# Properties predicted by machine learning for known or invented materials

ML-r2SCAN predicts that TaFeVRh in Pmmm, orthorhombic has a lowest plasma frequency of 3.37 eV.

ML-HSE06 gives Mg_Ga in Na6Al2Ga3Si3Ag3Te18 in Cm, monoclinic (remark: further charges may be stable) a transition level below conduction band (0/-1) of 1.57 eV.

ML-r2SCAN predicts that Y16Si5Ge2 in Immm, orthorhombic has a reflectance (550 nm) of 47.7 %.

ML-r2SCAN predicts that PbB2SeO6 in R-3, rhombohedral has a cohesive energy with spin-orbit coupling of 5.06 eV/atom.

ML-r2SCAN+U gives Na3RuP3O9N in P2_13, cubic an estimated least direct gap slope with log volume of -0.28 eV.

ML-r2SCAN+rVV10 shifted to the HSE06 gap predicts that Rb2ZnS2 in Ibam, orthorhombic has an estimated onset above band gap of 0.154 eV.

ML-r2SCAN predicts that sodium hexafluorohafnate(IV) in P6_3/mmc, hexagonal has a Young's modulus of 60 GPa.

ML-r2SCAN+rVV10 shifted to the HSE06 gap predicts that Cs2VTe2Se in C2/m has a Abbe number of 7.4.

ML-r2SCAN gives Hf6Sc15Mn10W9 in P4mm, tetragonal a spin polarisation of current of 3 %.

ML-r2SCAN predicts that Y5GaCo2Hg2Pt2 in I4/mcm has a resistivity times mean free path of 29.1 ×10⁻¹⁶ Ω m².

ML-r2SCAN gives Hf2Sc2Co2In5 in Pbam, orthorhombic a largest atomic moment of 1.15 μB.

ML-r2SCAN predicts that Ca7LuCoRu2O15 in R3, rhombohedral has a largest spin moment within a sphere of 2.06 μB.